# Surrogate-model predictions for possibly hypothetical materials

- amorphous Pd oxynitride with 42% N: ML-DFT (r2SCAN) (remark: a learned potential made the glass) static dielectric constant 17